ML-r2SCAN predicts that AlInRuZn [F-43m] has a localized surface plasmon resonance quality factor −ε1/ε2 at 633 nm of 0.04. ML-r²SCAN+rVV10 predicts that As2SbSr2 [P4/mbm] has a localized surface plasmon resonance quality factor −ε1/ε2 at 633 nm of 0.08. ML-r2SCAN gives YGa2Au2 [Cmcm] a localized surface plasmon resonance quality factor −ε1/ε2 at 633 nm of 0.27. ML-r2SCAN predicts that Ga4Pd3Sr [P4/mmm] has a localized surface plasmon resonance quality factor −ε1/ε2 at 633 nm of 1.26. ML-r2SCAN predicts that AgGa4Zn3 [C2/m] has a localized surface plasmon resonance quality factor −ε1/ε2 at 633 nm of 1.19. ML-r2SCAN gives BeSi8 [I4/mmm] a localized surface plasmon resonance quality factor −ε1/ε2 at 633 nm of 0.05. ML-r²SCAN+rVV10 gives Ba8Pd3Zn [R-3m] a localized surface plasmon resonance quality factor −ε1/ε2 at 633 nm of 0.48. ML-r2SCAN predicts that La3Rh2Ta4 [C2/m] has a localized surface plasmon resonance quality factor −ε1/ε2 at 633 nm of 0.15. ML-r2SCAN gives Nd7Zn3 [P63mc] a localized surface plasmon resonance quality factor −ε1/ε2 at 633 nm of 0.29. ML-r2SCAN gives In2TiZn5 [Immm] a localized surface plasmon resonance quality factor −ε1/ε2 at 633 nm of 0.11. ML-r2SCAN gives Mg5Ga2Al12 [Immm] a localized surface plasmon resonance quality factor −ε1/ε2 at 633 nm of 0.98. ML-r2SCAN predicts that H2Nb2Os [I4/mmm] has a localized surface plasmon resonance quality factor −ε1/ε2 at 633 nm of 0.03. ML-r2SCAN gives TaAg4Zn5 [P4/mmm] a localized surface plasmon resonance quality factor −ε1/ε2 at 633 nm of 0.88. ML-r2SCAN predicts that Ni8Zr [I4/mmm] has a localized surface plasmon resonance quality factor −ε1/ε2 at 633 nm of 0.25. ML-r2SCAN predicts that Ba3Co2Ni7 [R-3m] has a localized surface plasmon resonance quality factor −ε1/ε2 at 633 nm of 0.12. ML-r2SCAN gives YMg3Zr3TiN8 [Pm] a localized surface plasmon resonance quality factor −ε1/ε2 at 633 nm of 0.02.